## Ca2LaCuNi2Mo2O12 (P21), (001) surface plane
an ML model of the study of adsorption in HSE06+D4 (starting from r2SCAN's structures) results
ΔE_ads(CO) at the HSE06-D4 level: -1.2 eV

## MgEr in contact with ZnSe (110)
ML-r2SCAN with HSE06 band edges results
remark: this method failed a lab check; 4f levels left out
ΦBn: 0.3 eV

## Mg2PtCu3 (R-3m)
ML-r²SCAN results
ωp: 5.8 eV

## amorphous Te78Nb13W9 oxide
ML-r2SCAN+rVV10 results
remark: a learned potential made the glass
formation energy: -1.5 eV/atom

## NbSe3 (001)/SiGe (110) stack
ML-r2SCAN+rVV10 results
remark: this method failed a lab check
work of separation: 1.0 J/m^2

## monolayer phosphorene on Ti2CCl2
ML-r2SCAN+rVV10 with HSE06 band edges results
remark: this method failed a lab check
ΦBn: 0.8 eV

## TmO2 (C2/m), (11-1) surface plane, from the bulk band edges
ML-r²SCAN results
remark: 4f levels left out
ionisation energy: 6.0 eV

## Ba3UMn4P30Se12 (Cmm2)
ML-r2SCAN and PBEsol+U results
static dielectric constant κ: 14